Within ML-r2SCAN meta-GGA, Ti₄CN₃ (#38) is found to have an estimated bandgap energy of 0.00 eV.